cubic lithium sulfide (111)/hexagonal molybdenum diselenide (0001) interface, lattice match 2 / ML-r²SCAN+rVV10 with HSE06 band edges / valence band offset Ev(Li₂S) − Ev(MoSe₂) -0.05 eV
Hf₂FeMo₄Pd₄Ru₂Au₂ [Pm, monoclinic], (210) surface / ML-RPBE / DFT-RPBE adsorption energy E_ads of H -0.60 eV
Ca₂Ni₂Cu [Immm, orthorhombic] / ML-r²SCAN+rVV10 / plasma frequency ωp 4.16 eV
Sc₂₁Zn₃Br₄F₂₈ [Fd-3m, cubic] / ML-DFT-r2SCAN / E_form -3.06 eV atom⁻¹
Mg₂NbNiB₄ [Cmcm, orthorhombic] / ML-DFT-r2SCAN / bulk elastic modulus 161 GPa
TiSi₂O₅ [P1, triclinic] / ML-DFT-HSE06 / predicted band gap Eg 1.71 eV
Y₂MgGe₂ [Cmmm, orthorhombic], (100) surface / ML-DFT-r2SCAN / electron work function 3.86 eV
NiZn contact on 6H-SiC(0001) / ML-DFT-r2SCAN / interfacial energy σ 1.35 J m-2